Output of a DFT surrogate for materials that may not exist

[ML-r2SCAN] C32H34N2O2Se2 in P-1: r2SCAN gap without SOC = 2.7 eV